Machine-learning estimates, not calculations

formula; functional; remark; work of interfacial separation [J/m²]
Ni2Ge(001) [Pnma]/ZrB12(110) [Fm-3m] interface; ML-predicted r2SCAN+rVV10; -; 4.3
NiSi2(110) [Fm-3m]/Bi2GeO5(100) [Cmc21] interface; ML-predicted r2SCAN+rVV10; this method failed a lab check: work of separation; 1.4
TaAs(001) [I41md]/RuP2(010) [Pnnm] interface; ML-predicted r2SCAN+rVV10; this method failed a lab check: work of separation; 3.8
TaO2(100) [P42/mnm]/CaH2(100) [Pnma] interface; ML-predicted r2SCAN+rVV10; this method failed a lab check: work of separation; 1.5